Neural-network predictions for materials that may not exist

Mn3Si2Se6 (P-31c) was studied in ML-r2SCAN + SOC, where its r2SCAN band gap with spin-orbit coupling equals 1.43 eV. Sr2Mg2P2O (I4/mmm) was studied in ML-r2SCAN, where its phonon free energy at 298 K equals 3 meV atom⁻¹. Within ML-r2SCAN, Mg2CoSb4Pd (Fm-3) is found to have a maximum local magnetic moment of 0.81 μB. Within ML-r2SCAN, monoclinic BaHf28Pd16Y7Zr4 (Pm) is found to have a reflectivity at 550 nm of 54.3 %.